Rough figures, taken from calculations and perturbed at random

According to approximate HSE06, substitutional Mg on the Al site as a nearest neighbour of Ca at a site normally held by La in rhombohedral LaAlO3 (remark: the host may rearrange around Ca_La–Mg_Al(+1)) has a ε(+1/0) referenced to the valence band edge of 0.3 eV. At the approximate HSE06 level, the first-neighbour pair formed by a vacant Si site and C occupying one Si site in zinc-blende SiGe in F-43m (an ordered alloy) (remark: C_Si–v_Si(0) can rearrange into a lower defect; C_Si–v_Si can rearrange into a lower defect) shows a 0/-1 level below the conduction band minimum of 0.48 eV. According to approximate r2SCAN, the +1 state of interstitially diffusing Na in ZrO2 (tetragonal) (remark: With this defect the whole of the smaller supercell can distort from the tetragonal structure, and fall in r2SCAN by 0.2 eV; The lowest form's or the saddle's largest moves, in the smaller cell and then in HSE06, add up to over 0.8 Å, so HSE06's value is less sure) has a hopping barrier for long-range diffusion (in all three dimensions) of 3.12 eV. According to approximate HSE06, an interstitial F atom next to C on the Ga sublattice in wurtzite GaN (remark: C_Ga–F_i(+2) can rearrange into a lower defect; C_Ga–F_i can rearrange into a lower defect) has a ε(+2/+1) − E_V of 0.4 eV.